These calculated values have been blurred a little, so none is exact

Calculations on the Mg-N pair (Mg(Zn)–N(O)) in IGZO (InGaZnO4) [P2/m] (ordered arrangement of the alloy atoms) with approximate HSE (remark: Mg_Zn–N_O(+4) has rearranged away from the named sites; Mg_Zn–N_O(+4) may not be converged) yield a (4+/0) charge transition level above the VBM of 0.83 eV. With approximate HSE, we obtain for the Y-Y pair (Y(Zr)–Y(Zr)) in zircon-type ZrSiO4 a (1−/2−) charge transition level above the VBM of 0.58 eV. With approximate HSE, we obtain for O on N's site next to interstitial N in wurtzite AlN [P63mc] (remark: O_N–N_i(+2) is lower with its parts further apart; the host may rearrange around O_N–N_i(+2); the host may rearrange around O_N–N_i(+1)) a (2+/1+) charge transition level above the VBM of 0.86 eV. With approximate HSE, we obtain for C on O's site next to Ta on Hf's site in monoclinic HfO2 [P21/c] (remark: the host may rearrange around C_O–Ta_Hf(+5); C_O–Ta_Hf(+5) may not be converged) a binding energy (positive if bound) for (C(O)-Ta(Hf))^{5+} from C(O)^{4+} + Ta(Hf)^{1+} of -1 eV. Calculations on interstitial Cu diffusion in ordered zincblende In0.5Ga0.5As (q = +1) with approximate HSE (remark: The lowest form's or the saddle's largest moves, in the smaller cell and then in HSE06, add up to over 0.8 Å, so HSE06's value is less sure) yield a ΔEm for migration in the (0 0 1) plane of 0.45 eV. Calculations on the Cd-H pair (Cd(Ga)–H(i)) in gallium phosphide (GaP) with approximate HSE yield a (0/2−) charge transition level above the VBM of 1.77 eV. With approximate r²SCAN, we obtain for interstitial Ru diffusion in fluorite-type calcium fluoride (q = +1, unpaired electrons: 3) (remark: 1 of the search's elastic bands or relaxations gave no result, which could hide a lower path; r2SCAN's barrier changed by -0.36 eV from the smaller supercell to the larger, so it may not be converged in the cell's size) a three-dimensional migration energy of 3.22 eV. Calculations on interstitial Ge diffusion in silicon (Si) (q = 0) with approximate HSE yield a three-dimensional migration energy of 0.6 eV. With approximate HSE, we obtain for the P-O pair (P(Si)–O(i)) in beta-silicon nitride a binding energy (positive if bound) for (P(Si)-O(i))^{0} from P(Si)^{1+} + O(i)^{1-} of 0.85 eV. With approximate HSE, we obtain for the C-Ca pair (C(O)–Ca(Al)) in α-aluminum oxide [R-3c] (remark: C_O–Ca_Al(-3) has rearranged away from the named sites) a binding energy (positive if bound) for (C(O)-Ca(Al))^{3-} from C(O)^{2-} + Ca(Al)^{1-} of -0.32 eV. Calculations on Mn on Ga's site next to interstitial Be in wurtzite GaN [P63mc] with approximate HSE yield a binding energy (positive if bound) for neutral pair from neutral constituents of 2.94 eV. With approximate HSE, we obtain for the vacancy-vacancy pair (V(Si)–V(Si)) in 3C-silicon carbide (remark: v_Si–v_Si(0) can rearrange into a lower defect; v_Si can rearrange into a lower defect) a binding energy (positive if bound) for EF = Ev + Eg/2 of 0.07 eV.